compound & space group & case & functional & remark & E_form (EF at midgap) [eV] \\
\hline
BeCdSi2P4 & I-4 & Ga on Be's site, in the growth that favours it most & ML-r²SCAN with HSE06 band edges & further charges may be stable & -0.1 \\